Machine-learning estimates for possibly hypothetical materials (not calculations):

[ML-r2SCAN] InGaP2(001)–Ni3Ge interface: interface energy = 0.65 J/m²
[ML-r2SCAN+rVV10 with HSE06 band edges] Pm-3m SrTl(110) on Pnma SrIn2O4(001) (remark: this method failed a lab check): n-type Schottky barrier = 0.02 eV
[ML-r2SCAN+U and HSE06] CuCo2O4 (Imma): static dielectric constant κ = 9.8
[ML-r2SCAN+U] magnesium chromium rhodium oxide MgCrRhO4 (Imma): estimated band gap = 1.75 eV
[ML-r2SCAN+rVV10] Fm-3m RbH(100) on I4/m Ga2Te5(101) (remark: this method failed a lab check): work of separation (WoS) = 0.45 J/m²
[ML-HSE06 on a learned potential's paths] SrSiN2 (Pna21), Sr diffusion via vacancies, ion charge: 2, path: the easiest: diffusion barrier = 1.10 eV
[ML-r2SCAN+rVV10] YNiBi(110)/CaZnF4(001) (remark: this method failed a lab check): work of separation (WoS) = 1.10 J/m²
[ML-HSE06] HfNbAlSi18Ge13Au (P-6m2): estimated band gap = 0.00 eV
[ML-r2SCAN] yttrium chromium germanide Y6CrGe (P4/mmm): electrical resistivity at 300 K = 122 uOhm cm
[ML-r2SCAN+rVV10 with HSE06 band edges] CuPd(110)/NaTaO3(010) (orthorhombic perovskite structure): n-type Schottky barrier = 0.79 eV
[ML-HSE06+SOC] AlSb/AlGaSb (Al content 6.25%) interface on InP(001) (remark: this method failed a lab check): valence band discontinuity ΔE_v (positive if higher in AlSb) = -0.43 eV
[ML-r2SCAN] sodium bismuth telluride NaBiTe2 (Fd-3m), (111) slab: ionization energy = 4.31 eV